Estimates from a network trained on simulations

Formula, Space group, Theory, Bulk modulus [GPa]
Mn3Rb2O4, "Ibam, no. 72", ML-DFT-r2SCAN, 59